Task: estimate the ML-r2SCAN+U and HSE06 result for Sr2Mo3O8 in P6_3mc.
Answer: maximum piezoelectric energy-harvesting figure of merit (FOM) 2.7 GPa

Task: estimate the ML-r2SCAN result for LiMgCoH6 in P1.
Answer: maximum piezoelectric energy-harvesting figure of merit (FOM) 1.2 GPa

Task: estimate the ML-r2SCAN+rVV10 and r2SCAN result for Ag2HgSCl2 in Cmc2_1.
Answer: maximum piezoelectric energy-harvesting figure of merit (FOM) 2.0 GPa

Q: What does ML-r2SCAN give for Cu3VS4 in P-43m?
A: The maximum piezoelectric energy-harvesting figure of merit (FOM) is 0.4 GPa.

Q: What does ML-r2SCAN give for SrH2TeO2F4 in Pmn2_1?
A: The maximum piezoelectric energy-harvesting figure of merit (FOM) is 1.7 GPa.

Task: estimate the ML-r2SCAN+U+rVV10 and HSE06 result for NH4Cr(NH3)O(AsO4) in P2_1.
Answer: maximum piezoelectric energy-harvesting figure of merit (FOM) 0.9 GPa

Task: estimate the ML-r2SCAN+rVV10 and r2SCAN result for Ba2ScInSe5 in Cmc2_1.
Answer: maximum piezoelectric energy-harvesting figure of merit (FOM) 0.6 GPa

Task: estimate the ML-r2SCAN result for SnI2F8 in I-4.
Answer: maximum piezoelectric energy-harvesting figure of merit (FOM) 3.7 GPa

Task: estimate the ML-r2SCAN result for strontium zinc oxide in Pmn2_1.
Answer: maximum piezoelectric energy-harvesting figure of merit (FOM) 21.5 GPa

Task: estimate the ML-r2SCAN result for Er2TiO5 in Cmc2_1.
Answer: maximum piezoelectric energy-harvesting figure of merit (FOM) 0.4 GPa

Task: estimate the ML-r2SCAN and HSE06 result for CsGdMgWO6 in P2_1.
Answer: maximum piezoelectric energy-harvesting figure of merit (FOM) 1.1 GPa

Q: What does ML-r2SCAN give for CsCu2TaSe4 in Ama2?
A: The maximum piezoelectric energy-harvesting figure of merit (FOM) is 0.4 GPa.

Task: estimate the ML-r2SCAN result for SrZnF4 in Cmc2_1.
Answer: maximum piezoelectric energy-harvesting figure of merit (FOM) 11.8 GPa

Q: What does ML-r2SCAN give for MgInAlS4 in I-4?
A: The maximum piezoelectric energy-harvesting figure of merit (FOM) is 1.5 GPa.

Task: estimate the ML-r2SCAN result for BaP2S3 in P4_12_12.
Answer: maximum piezoelectric energy-harvesting figure of merit (FOM) 0.0 GPa

Task: estimate the ML-r2SCAN result for Ag4(SO4)Te in P213.
Answer: maximum piezoelectric energy-harvesting figure of merit (FOM) 0.0 GPa